Estimates, from a fitted model

Columns: ML-estimated band gap [electron volts]; ML-estimated enthalpy of formation [eV/atom]; ML-estimated Debye temperature [K]; ML-estimated thermal conductivity [W m⁻¹ K⁻¹]
Gd₁.₈La₀.₂TiZnO₆ 3.7 -3.30 442 2.06
InSb₀.₅₆P₀.₄₄ 0.47 -0.22 234 5.8
RbLiC0.15Se0.85O4 5.2 -1.70 277 1.16
GaP₀.₄₈Sb₀.₅₂ 1.4 -0.35 335 10.5
AlO₃S₃Sm₃ 2.9 -3.04 359 2.28
Mg2Al2S5 4.4 -1.54 397 3.37
Cs0.15K2.85BiO4 2.3 -1.50 233 1.48
ZnIn₂Se₂.₅Te₁.₅ 1.7 -0.63 192 1.74
La0.9Nd0.1BrO 5.2 -3.35 259 2.19
Co₃O₇RbZn₂ 1.5 -1.53 409 4.12
Y3MnHPtO7 2.1 -2.79 387 1.99
Ta9SbS2O23 3.4 -2.80 347 1.98
Cl₃MoO₆Pr₃ 3.0 -3.03 328 1.52
SrIn8S13 2.0 -0.89 255 1.26
LaPbBrO2 3.5 -2.49 207 1.34
HoN₃Sc₂ 1.4 -2.09 663 9.3
CuIn0.7Ga0.3S2 1.7 -0.65 291 3.31
Ba1.84Sr2.16SbPO 1.2 -1.75 229 0.92
Cs₀.₇K₀.₃Ag₂TeS₆ 2.1 -0.34 176 0.430
Tb2Te3 0.76 -1.60 203 1.06
orthorhombic Cr₄Hg₄In₂Se₁₃ (Pbam, no. 55) 0.79 -0.52 180 0.68
Pt0.03Ag0.97Cl 3.1 -0.64 153 0.71
cubic Cs₂SnBr₀.₄F₅.₆ (Fm3̄m, no. 225) 5.4 -2.87 166 0.99
HgKSe₃Tb 2.3 -1.38 168 0.75